Estimates from a network trained on simulations for real and hypothetical materials (not first-principles results):

ML-r²SCAN with HSE06 band edges run on tetragonal AgZn2InS4 [I-42m, No. 121], N incorporated on the S sublattice (N_S), growth conditions giving the lowest defect formation energy (remark: further charges may be stable) finished: E_form at the VBM (q = +1) = 4.24 eV
ML-r²SCAN with HSE06 band edges run on monoclinic sodium silicide (NaSi) [C2/c, No. 15], P incorporated on the Si sublattice (P_Si), growth conditions giving the lowest defect formation energy (remark: further charges may be stable) finished: E_form at the VBM (q = +1) = 0.12 eV
ML-r²SCAN with HSE06 band edges run on stannite Cu2BeSnS4, Sb incorporated on the Sn sublattice (Sb_Sn), growth conditions giving the lowest defect formation energy (remark: further charges may be stable) finished: E_form at the VBM (q = +1) = 0.49 eV
ML-r²SCAN with HSE06 band edges run on BiSbO4 [C2/c], N on O's site, in the growth that favours it most (remark: further charges may be stable) finished: E_form at the VBM (q = +1) = 2.11 eV
ML-r²SCAN with HSE06 band edges run on rhombohedral In6MoO12 [R-3, No. 148], Sn incorporated on the In sublattice (Sn_In), growth conditions giving the lowest defect formation energy (remark: further charges may be stable) finished: E_form at the VBM (q = +1) = -2.68 eV
ML-r²SCAN+rVV10 with HSE06 band edges run on orthorhombic ordered Mg0.25Cd0.75Te [Amm2, No. 38], Al incorporated on the Mg sublattice (Al_Mg), growth conditions giving the lowest defect formation energy (remark: further charges may be stable) finished: E_form at the VBM (q = +1) = -1.02 eV
ML-r²SCAN with HSE06 band edges run on Ca5Ge8N14 [C2/m], Fe on Ca's site, in the growth that favours it most (remark: further charges may be stable) finished: E_form at the VBM (q = +1) = 0.02 eV
ML-r²SCAN+rVV10 with HSE06 band edges run on rhombohedral ordered Hg0.8Mg0.2Te [R3m, No. 160], Te-on-Hg antisite defect (Te_Hg), growth conditions giving the lowest defect formation energy (remark: further charges may be stable) finished: E_form at the VBM (q = +1) = 1.19 eV
ML-r²SCAN with HSE06 band edges run on orthorhombic Ca2ZnO3 [Cmc21, No. 36], Y incorporated on the Ca sublattice (Y_Ca), growth conditions giving the lowest defect formation energy (remark: further charges may be stable) finished: E_form at the VBM (q = +1) = -2.55 eV
ML-r²SCAN with HSE06 band edges run on tetragonal ordered Mg0.25Hg0.25Zn0.5S [I-42m, No. 121], Cu incorporated on the Mg sublattice (Cu_Mg), growth conditions giving the lowest defect formation energy (remark: further charges may be stable) finished: E_form at the VBM (q = +1) = -0.09 eV
ML-r²SCAN with HSE06 band edges run on trigonal SrCa2O3 [P-3m1, No. 164], Ho incorporated on the Ca sublattice (Ho_Ca), growth conditions giving the lowest defect formation energy (remark: further charges may be stable) finished: E_form at the VBM (q = +1) = -4.11 eV
ML-r²SCAN with HSE06 band edges run on tetragonal NaZnP [P4/nmm, No. 129], C incorporated on the P sublattice (C_P), growth conditions giving the lowest defect formation energy (remark: further charges may be stable) finished: E_form at the VBM (q = +1) = 3.10 eV
ML-r²SCAN with HSE06 band edges run on cubic HgRh2Se4 [Fd-3m, No. 227], H in an interstitial position (H_i), growth conditions giving the lowest defect formation energy (remark: further charges may be stable) finished: E_form at the VBM (q = +1) = 0.95 eV
ML-r²SCAN+rVV10 with HSE06 band edges run on monoclinic Ba3As14 [P21/c, No. 14], O incorporated on the As sublattice (O_As), growth conditions giving the lowest defect formation energy (remark: further charges may be stable) finished: E_form at the VBM (q = +1) = 0.97 eV
ML-r²SCAN+rVV10 with HSE06 band edges run on ZnSn4S5 [I-4], Li on Zn's site, in the growth that favours it most (remark: further charges may be stable) finished: E_form at the VBM (q = +1) = 0.64 eV
ML-r²SCAN with HSE06 band edges run on orthorhombic Y4GaN5 [Cmcm, No. 63], S incorporated on the N sublattice (S_N), growth conditions giving the lowest defect formation energy (remark: further charges may be stable) finished: E_form at the VBM (q = +1) = 0.09 eV
ML-r²SCAN with HSE06 band edges run on cubic Bi13O20 [I23, No. 197], O-on-Bi antisite defect (O_Bi), growth conditions giving the lowest defect formation energy (remark: further charges may be stable) finished: E_form at the VBM (q = +1) = 2.22 eV
ML-r²SCAN with HSE06 band edges run on triclinic BaGe7P10 [P1, No. 1], Ge-on-P antisite defect (Ge_P), growth conditions giving the lowest defect formation energy (remark: further charges may be stable) finished: E_form at the VBM (q = +1) = 0.48 eV
ML-r²SCAN+rVV10 with HSE06 band edges run on monoclinic Mg2HgTe3 [Cc, No. 9], Ga incorporated on the Mg sublattice (Ga_Mg), growth conditions giving the lowest defect formation energy (remark: further charges may be stable) finished: E_form at the VBM (q = +1) = -0.86 eV
ML-r²SCAN+rVV10 with HSE06 band edges run on SrCa5Te6 [C2/m], interstitial Te, in the growth that favours it most (remark: further charges may be stable) finished: E_form at the VBM (q = +1) = 1.98 eV
ML-r²SCAN+rVV10 with HSE06 band edges run on monoclinic Cu2ZrTe3 [C2/m, No. 12], Mg incorporated on the Cu sublattice (Mg_Cu), growth conditions giving the lowest defect formation energy (remark: further charges may be stable) finished: E_form at the VBM (q = +1) = 0.85 eV
ML-r²SCAN with HSE06 band edges run on monoclinic Ag2ZnSnSe3S [Cm, No. 8], N incorporated on the S sublattice (N_S), growth conditions giving the lowest defect formation energy (remark: further charges may be stable) finished: E_form at the VBM (q = +1) = 4.02 eV
ML-r²SCAN with HSE06 band edges run on orthorhombic CdSbS2Cl [Pnma, No. 62], Se incorporated on the Sb sublattice (Se_Sb), growth conditions giving the lowest defect formation energy (remark: further charges may be stable) finished: E_form at the VBM (q = +1) = -0.16 eV
ML-r²SCAN with HSE06 band edges run on cubic barium oxide (BaO) [Fm-3m, No. 225], Cl incorporated on the O sublattice (Cl_O), growth conditions giving the lowest defect formation energy (remark: further charges may be stable) finished: E_form at the VBM (q = +1) = -1.97 eV
ML-r²SCAN with HSE06 band edges run on monoclinic ordered ZnSiAs0.5P1.5 [C2, No. 5], S incorporated on the P sublattice (S_P), growth conditions giving the lowest defect formation energy (remark: further charges may be stable) finished: E_form at the VBM (q = +1) = -0.18 eV
ML-r²SCAN+rVV10 with HSE06 band edges run on hexagonal tungsten diselenide (WSe2) [P63/mmc, No. 194], Ni incorporated on the W sublattice (Ni_W), growth conditions giving the lowest defect formation energy (remark: further charges may be stable) finished: E_form at the VBM (q = +1) = 2.50 eV
ML-r²SCAN with HSE06 band edges run on Ca5Al2P6 [Pbam], S on P's site, in the growth that favours it most (remark: further charges may be stable) finished: E_form at the VBM (q = +1) = 0.47 eV
ML-r²SCAN+rVV10 with HSE06 band edges run on cubic Au3NbS4 [P-43m, No. 215], S-site vacancy (V_S), growth conditions giving the lowest defect formation energy (remark: further charges may be stable) finished: E_form at the VBM (q = +1) = 2.35 eV
ML-r²SCAN with HSE06 band edges run on rhombohedral silicon phosphide (SiP) [R-3c, No. 167], interstitial P (P_i), growth conditions giving the lowest defect formation energy (remark: further charges may be stable) finished: E_form at the VBM (q = +1) = 2.27 eV
ML-r²SCAN+rVV10 with HSE06 band edges run on cubic SiAs4Se8 [F-43m, No. 216], Sb incorporated on the Se sublattice (Sb_Se), growth conditions giving the lowest defect formation energy (remark: further charges may be stable) finished: E_form at the VBM (q = +1) = 0.98 eV
ML-r²SCAN with HSE06 band edges run on AlTaO4 [Pbcn], Ti on Al's site, in the growth that favours it most (remark: further charges may be stable) finished: E_form at the VBM (q = +1) = -3.40 eV
ML-r²SCAN+rVV10 with HSE06 band edges run on rhombohedral ordered BeTe0.5Se0.5 [R3m, No. 160], Sn incorporated on the Be sublattice (Sn_Be), growth conditions giving the lowest defect formation energy (remark: further charges may be stable) finished: E_form at the VBM (q = +1) = 1.31 eV